Machine-learning estimates (not first-principles results):

| Crystal | Symmetry | Method | Spin splitting of the valence band [meV] |
|---|---|---|---|
| ZrSnH2S2F2 | Pbcm | ML-r2SCAN + spin-orbit coupling | 0.0 |
| C10H6N2S3 | P2_1, #4 | ML-r2SCAN + spin-orbit coupling | 0.0 |
| muriate of potash (KCl) | Pm-3m, #221 | ML-r2SCAN + spin-orbit coupling | 0.0 |
| NaAgZnSe2 | I-4m2 | ML-r2SCAN + spin-orbit coupling | 0.1 |
| K2Sb4O11 | C2/m, #12 | ML-r2SCAN + spin-orbit coupling | 0.0 |
| C18H34Ge4O10Po | P-1, #2 | ML-r2SCAN + spin-orbit coupling | 0.0 |
| RbTaW2Se6 | P2_1/c, #14 | ML-r2SCAN + spin-orbit coupling | 0.0 |
| TlHg2InF6 | R-3, #148 | ML-r2SCAN + spin-orbit coupling | 0.0 |
| Ir10H13N5OSe | C2 | ML-r2SCAN + spin-orbit coupling | 66.5 |
| KLiZnS2 | I-4m2, #119 | ML-r2SCAN + spin-orbit coupling | 0.0 |
| C6H16Br2P2Sn | P-1, #2 | ML-r2SCAN + spin-orbit coupling | 0.0 |
| cadmium(II) selenide (CdSe) | R-3m, #166 | ML-r2SCAN + spin-orbit coupling | 0.0 |
| Li7O2At3 | I4/mmm, #139 | ML-r2SCAN + spin-orbit coupling | 0.0 |
| BaCaZnF6 | P-31c, #163 | ML-r2SCAN + spin-orbit coupling | 0.0 |
| ScAlTeO6 | P-31c | ML-r2SCAN + spin-orbit coupling | 0.0 |
| SrCdB2O5 | C2, #5 | ML-r2SCAN + spin-orbit coupling | 7.0 |
| SnAsS3 | Pnma, #62 | ML-r2SCAN + spin-orbit coupling | 0.0 |
| Li2TiBr6 | Fm-3m, #225 | ML-r2SCAN + spin-orbit coupling | 0.0 |
| Cd4Fe6O12Te | I-42m, #121 | ML-r2SCAN + spin-orbit coupling | 0.0 |
| Hg(SH)Cl | C2/m | ML-r2SCAN + spin-orbit coupling | 0.0 |
| CsBa2Al2H11 | P2_1, #4 | ML-r2SCAN + spin-orbit coupling | 0.4 |
| Sr2VO4F | Pbca, #61 | ML-r2SCAN + spin-orbit coupling | 0.0 |
| C4H4N4In | P2_1/c, #14 | ML-r2SCAN + spin-orbit coupling | 0.0 |
| CsKBi2Cl8 | I4/m, #87 | ML-r2SCAN + spin-orbit coupling | 0.0 |